{"compound": "IrFe3Mo2", "space_group": "#166", "method": "ML-r²SCAN", "interband ε2 (1 eV)": 58}